tetragonal CuGaIn4Se8 (P-42m) by ML-r²SCAN → largest longitudinal d 5.1 pC/N